{"formula": "Dy2O2S", "sg": "P-3m1", "xc": "ML-r2SCAN meta-GGA", "phonon cut-off frequency ν_max [cm⁻¹]": 564}
{"formula": "Sn3YCr2O8", "sg": "P1", "xc": "ML-r2SCAN+U", "phonon cut-off frequency ν_max [cm⁻¹]": 675}
{"formula": "SrCu2Te2", "sg": "Pnma", "xc": "ML-r2SCAN meta-GGA", "phonon cut-off frequency ν_max [cm⁻¹]": 182}
{"formula": "ordered Zn0.75Hg0.25F2", "sg": "R-3", "xc": "ML-r2SCAN+rVV10", "phonon cut-off frequency ν_max [cm⁻¹]": 486}
{"formula": "HfV2Br8", "sg": "C2/m", "xc": "ML-r2SCAN+U", "phonon cut-off frequency ν_max [cm⁻¹]": 268}
{"formula": "Sc5Al2Sn", "sg": "I4/mcm", "xc": "ML-r2SCAN meta-GGA", "phonon cut-off frequency ν_max [cm⁻¹]": 340}
{"formula": "Sn2SiO6", "sg": "Pnnm", "xc": "ML-r2SCAN+U", "phonon cut-off frequency ν_max [cm⁻¹]": 877}
{"formula": "Sr16Cu7MoO28", "sg": "P1", "xc": "ML-r2SCAN+U", "phonon cut-off frequency ν_max [cm⁻¹]": 693}
{"formula": "Na2LiInAs2", "sg": "Cmce", "xc": "ML-r2SCAN meta-GGA", "phonon cut-off frequency ν_max [cm⁻¹]": 358}
{"formula": "Ca2ErRuO6", "sg": "P21/c", "xc": "ML-r2SCAN meta-GGA", "phonon cut-off frequency ν_max [cm⁻¹]": 754}
{"formula": "MoSn2", "sg": "I4/mmm", "xc": "ML-r2SCAN meta-GGA", "phonon cut-off frequency ν_max [cm⁻¹]": 240}
{"formula": "MgAlON", "sg": "Pca21", "xc": "ML-r2SCAN meta-GGA", "phonon cut-off frequency ν_max [cm⁻¹]": 874}
{"formula": "ScNiSi", "sg": "Pnma", "xc": "ML-r2SCAN meta-GGA", "phonon cut-off frequency ν_max [cm⁻¹]": 390}
{"formula": "Mn5SbSe", "sg": "P4/mmm", "xc": "ML-r2SCAN meta-GGA", "phonon cut-off frequency ν_max [cm⁻¹]": 237}
{"formula": "Ba7Mn4Cu9O24", "sg": "I-4", "xc": "ML-r2SCAN+U", "phonon cut-off frequency ν_max [cm⁻¹]": 714}
{"formula": "RbYb2Ag3S5", "sg": "Ama2", "xc": "ML-r2SCAN meta-GGA", "phonon cut-off frequency ν_max [cm⁻¹]": 304}
{"formula": "potassium tantalate (KTaO3)", "sg": "Fd-3m", "xc": "ML-r2SCAN meta-GGA", "phonon cut-off frequency ν_max [cm⁻¹]": 919}
{"formula": "Y2FeCrO6", "sg": "P21/c", "xc": "ML-r2SCAN+U", "phonon cut-off frequency ν_max [cm⁻¹]": 683}
{"formula": "Cs3Nd2Br9", "sg": "R-3c", "xc": "ML-r2SCAN+rVV10", "phonon cut-off frequency ν_max [cm⁻¹]": 207}
{"formula": "InAg2BiTe3Se3", "sg": "P-1", "xc": "ML-r2SCAN+rVV10", "phonon cut-off frequency ν_max [cm⁻¹]": 204}
{"formula": "Ge6H6N9Na3O3", "sg": "P-62c", "xc": "ML-r2SCAN+rVV10", "phonon cut-off frequency ν_max [cm⁻¹]": 3673}
{"formula": "Ga5As5S9O6", "sg": "C2/c", "xc": "ML-r2SCAN+rVV10", "phonon cut-off frequency ν_max [cm⁻¹]": 788}
{"formula": "LiAlO2", "sg": "R-3m", "xc": "ML-r2SCAN+U", "phonon cut-off frequency ν_max [cm⁻¹]": 853}
{"formula": "LuCu2O4", "sg": "I41/a", "xc": "ML-r2SCAN meta-GGA", "phonon cut-off frequency ν_max [cm⁻¹]": 669}
{"formula": "CoSn3B9Br2O24", "sg": "P1", "xc": "ML-r2SCAN meta-GGA", "phonon cut-off frequency ν_max [cm⁻¹]": 1490}
{"formula": "La2Cd2SbAsO2", "sg": "P4mm", "xc": "ML-r2SCAN meta-GGA", "phonon cut-off frequency ν_max [cm⁻¹]": 480}
{"formula": "TiOCl2", "sg": "C2221", "xc": "ML-r2SCAN+rVV10", "phonon cut-off frequency ν_max [cm⁻¹]": 889}
{"formula": "Sn2GeS6", "sg": "Fd-3m", "xc": "ML-r2SCAN meta-GGA", "phonon cut-off frequency ν_max [cm⁻¹]": 374}
{"formula": "VRuAs", "sg": "F-43m", "xc": "ML-r2SCAN meta-GGA", "phonon cut-off frequency ν_max [cm⁻¹]": 320}
{"formula": "NiAsS4", "sg": "P-1", "xc": "ML-r2SCAN+rVV10", "phonon cut-off frequency ν_max [cm⁻¹]": 464}
{"formula": "YGe", "sg": "Cmcm", "xc": "ML-r2SCAN meta-GGA", "phonon cut-off frequency ν_max [cm⁻¹]": 220}
{"formula": "MnSn2Zr2S6", "sg": "C2/m", "xc": "ML-r2SCAN meta-GGA", "phonon cut-off frequency ν_max [cm⁻¹]": 329}